# Predictions of a model fitted to DFT for real and hypothetical materials

According to ML-r2SCAN+rVV10, 1L SnSe on a Zr(0001) electrode has a unrelaxed work of separation of 4.2 J/m².
At the ML-r2SCAN+rVV10 level, 1L MoSi2N4 on a Pd(110) electrode shows a unrelaxed work of separation of 0.7 J/m².
At the ML-r2SCAN+rVV10 level, 1L WSSe (S side down) on an Al(110) electrode shows a unrelaxed work of separation of 0.6 J/m².
According to ML-r2SCAN+rVV10, 1L TiS3 on a NiSi2(110) electrode has a unrelaxed work of separation of 0.6 J/m².